Machine-learning estimates, not calculations

According to ML-r2SCAN+rVV10, the cubic MgSe(100)/rhombohedral RbLaS2(10-11) interface has an ideal work of separation of 0.3 J m-2.

According to ML-r2SCAN+rVV10, an YP(100)/CuAl$_2$(110) stack has an ideal work of separation of 1.56 J m-2.

At the ML-r2SCAN+rVV10 level, a GdGaO$_3$(001)/CdF$_2$(110) stack shows an ideal work of separation of 1.8 J m-2.

According to ML-r2SCAN+rVV10, a Nb$_3$S$_4$(10$\bar{1}$0)/cubic NbN(100) stack has an ideal work of separation of 1.8 J m-2.

At the ML-r2SCAN+rVV10 level, a TiAl(001)/Pm(0001) stack shows an ideal work of separation of 2.84 J m-2.

At the ML-r2SCAN+rVV10 level, Pnma PdGe(011) on P63/mmc Zn(0001) shows an ideal work of separation of 1.45 J m-2.

According to ML-r2SCAN+rVV10, a Hf$_2$Si(211)/TaP(001) stack has an ideal work of separation of 4.27 J m-2.

According to ML-r2SCAN+rVV10, a cubic BN(110)/SnF$_3$(110) stack has an ideal work of separation of 1 J m-2.

According to ML-r2SCAN+rVV10, a NiGe(001)/PrN(100) stack (remark: this method failed a lab check: work of separation) has an ideal work of separation of 1.45 J m-2.

According to ML-r2SCAN+rVV10, a TmAu(100)/AgCl(100) stack (remark: this method failed a lab check: work of separation) has an ideal work of separation of 2.29 J m-2.

According to ML-r2SCAN+rVV10, a β-Co(100)/Mo$_2$B(211) stack has an ideal work of separation of 4.67 J m-2.

At the ML-r2SCAN+rVV10 level, P4/mmm MnAl(001) on Fm-3m Al(111) shows an ideal work of separation of 3.35 J m-2.